Estimated by a model fitted to DFT

estimated HSE06 run on w-AlN, Mn atom occupying an Al site next to W replacing an Al atom finished: fixed-charge binding energy for Mn_Al(0) + W_Al(+2) → Mn_Al–W_Al(+2) = 0.93 eV
estimated HSE06 run on wurtzite GaN (P63mc), nearest-neighbor pair of tellurium replacing a nitrogen atom and tin replacing a gallium atom finished: binding energy for E_F pinned at the valence band's top = -0.94 eV
surrogate HSE06 run on β-Ga2O3, complex of C on the O site and a Na interstitial finished: energy lowering upon pairing, C_O(+4) + Na_i(+1) → C_O–Na_i(+5) = -1.52 eV
ML-estimated HSE06 run on diamond cubic Si, interstitial Mn beside Cl replacing a Si atom finished: complex binding energy with E_F at the conduction band's bottom = 1.85 eV
ML-estimated HSE06 run on rhombohedral perovskite LaAlO3, Cl_O-Mg_La complex finished: binding energy of the pair in charge state +4 = 0.88 eV
estimated HSE06 run on cubic GaAs, 1NN complex of Br substituting for As with O at an interstitial site finished: binding energy (positive if they attract) (Br_As(+2) + O_i(0) → Br_As–O_i(+2)) = 0.19 eV
ML-predicted HSE06 run on tetragonal SrTiO3, complex of a single Ta atom replacing Sr and the V_O defect at nearest-neighbour separation finished: binding energy (positive if they attract) (between neutral defects) = 0.1 eV
ML-HSE06 run on α-Al2O3, interstitial Cu atom directly beside the P-on-O substitution finished: fixed-charge binding energy (q = -2) = 0.79 eV
ML-estimated HSE06 run on rock-salt MgO, Fe at an interstitial site with one F atom in place of a host O atom as its nearest neighbour finished: binding energy (Fermi level at the conduction band's bottom) = 0.58 eV
surrogate HSE06 run on C (Fd-3m), B on C's site next to Sc on C's site finished: binding energy when E_F lies at the conduction band's bottom = -2.82 eV
ML-predicted HSE06 run on 4H-SiC (P63mc), Se on the C site beside an As_Si substitution finished: complex binding energy, As_Si(+1) + Se_C(+2) → As_Si–Se_C(+3) = -1.4 eV
ML-estimated HSE06 run on rutile TiO2, In on Ti's site next to interstitial Mn finished: E_B (neutral) = 2.71 eV